Surrogate-model predictions

ML-predicted HSE06 gives Fe on the In sublattice and a vacancy left by a missing In atom side by side in bixbyite In2O3 a fixed-charge binding energy (q = +2) of 0.35 eV.
ML-estimated HSE06 gives a single Be atom replacing Si and F occupying one O site side by side in hafnon, HfSiO4 (remark: shallow levels aren't counted) a transition level above valence band (+2/+1) of 0.27 eV.